A fitted model's guesses for real and hypothetical materials:

## InP/Al0.625Ga0.375As0.6875Sb0.3125, pseudomorphic on Hg0.3125Mg0.6875Se(110)
ML-HSE06 with spin–orbit coupling results
remark: this method failed a lab check
hole barrier from the first layer into the second: -0.5 eV

## 1L α-In2Se3 (tetrahedral In down) on a Mo (111) electrode
ML-r²SCAN+rVV10 results
unrelaxed work of separation: 4.8 J/m²

## hexagonal GdInO3 (11-20)/trigonal Pd3P2S8 (0001) junction
ML-r²SCAN+rVV10 results
remark: this method failed a lab check
work of separation: 0.3 J/m²

## Nb-Ni-Ag compound NbNi6Ag (Cmmm)
ML-r²SCAN results
bulk modulus: 200 GPa

## melt-quenched amorphous aluminum hafnium silicon oxide (Hf/(Al+Hf+Si) = 0.28, Si/(Al+Hf+Si) = 0.26)
ML-r²SCAN results
remark: a learned potential made the glass
static dielectric constant: 9

## Ir-Cu compound IrCu (Pm-3m), (110) surface
ML-BEEF-vdW, on RPBE's structures results
adsorption energy of O by BEEF-vdW: 0.4 eV

## Cs2Ga7CoTe5Au3 (R-3m), (01-18) surface
ML-r²SCAN results
work function: 3.9 eV

## interface between crystalline Pb3Rh and ZrO2
ML-r²SCAN results
remark: a learned potential made the glass; this method failed a lab check
effective work function: 4.1 eV

## La3In/ZnS (110)
ML-r²SCAN with HSE06 band edges results
remark: this method failed a lab check
electron barrier: 0.8 eV

## melt-quenched amorphous Sc-La-O (cation ratio Sc:La = 53:47)
ML-r²SCAN+rVV10 results
remark: a learned potential made the glass
formation energy: -3.8 eV/atom

## VN (110) covered by CuPd (110)
ML-r²SCAN+rVV10 results
remark: this method failed a lab check
work of separation: 3.1 J/m²

## Be8Mg2TeSe9 (P-3c1), (01-12) surface
ML-r²SCAN+rVV10 results
ionization potential: 5.5 eV

## C7H16NPSi (P21/m)
ML-HSE results
estimated band gap: 5.0 eV

## NiP3/BAs (001)
ML-r²SCAN with HSE06 band edges results
remark: this method failed a lab check
electron barrier: 1.1 eV

## Sc0.8Ta0.2O1.7/4H-SiC stack
ML-r²SCAN with hybrid band edges results
remark: a learned potential made the glass; this method failed a lab check
electron barrier: 0.5 eV

## spinel mercury chromium sulfide, (111) surface
ML-RPBE results
adsorption energy of H by RPBE: 0.0 eV